formula & symmetry & functional & interband ε2 (0.5 eV) \\
\hline
BaPd$_2$Si$_2$ & P4/mmm, no. 123 & ML-DFT (r2SCAN) & 23 \\
Pd$_4$Ag$_4$Zn & I4/mmm, no. 139 & ML-DFT (r2SCAN) & 29 \\
Y$_5$ScSb$_6$ & C2/m, no. 12 & ML-DFT (r2SCAN) & 2.0 \\
Bi$_4$Rh$_3$In & P4/mmm, no. 123 & ML-DFT (r2SCAN) & 75 \\
Sn$_2$Pd$_6$Sb & C2/m, no. 12 & ML-DFT (r2SCAN) & 69 \\
Ca9Mg3Sc2Sn6Pt16 & P4/mmm & ML-DFT (r2SCAN) & 74 \\
MgAuSb & I$\bar{4}$c2, no. 120 & ML-DFT (r2SCAN) & 14 \\
SbReO$_4$ & Cmcm, no. 63 & ML-DFT (r2SCAN) & 15 \\
CaScGa2Si3Pt14 & P4/mmm & ML-DFT (r2SCAN) & 25 \\
Sc$_6$V & R$\bar{3}$, no. 148 & ML-DFT (r2SCAN) & 50 \\
Ag$_2$MnSe$_3$S & P6$_3$/mmc, no. 194 & ML-r2SCAN+rVV10 & 34 \\
La3PdAu2 & R-3c & ML-DFT (r2SCAN) & 67 \\
Nb$_4$Al$_{11}$Rh$_5$ & P6$_3$/mmc, no. 194 & ML-DFT (r2SCAN) & 57 \\
Ti$_5$Mn$_4$Sn & P4/mmm, no. 123 & ML-DFT (r2SCAN) & 61 \\
Y$_2$PtAl$_3$ & Pmm2, no. 25 & ML-DFT (r2SCAN) & 55 \\
Pt3Al2 & I4/mmm & ML-DFT (r2SCAN) & 36 \\
Zr$_6$Mn$_6$Nb$_3$Zn$_3$Fe & P4/mmm, no. 123 & ML-DFT (r2SCAN) & 74 \\
HfNi$_6$Ga & P4/mmm, no. 123 & ML-DFT (r2SCAN) & 23 \\
C2Pd & I4/mmm & ML-DFT (r2SCAN) & 13 \\
LaHfZnIr$_2$ & I$\bar{4}$m2, no. 119 & ML-DFT (r2SCAN) & 57 \\
PrPt$_3$Si$_2$ & P6/mmm, no. 191 & ML-DFT (r2SCAN) & 60 \\
Hf$_3$Pt$_4$Zn & P4/mmm, no. 123 & ML-DFT (r2SCAN) & 56 \\
AlCu$_3$Ag$_{20}$Pt$_{24}$ & P$\bar{3}$1m, no. 162 & ML-DFT (r2SCAN) & 91 \\
Ge2ZnLa & Amm2 & ML-r2SCAN+rVV10 & 48 \\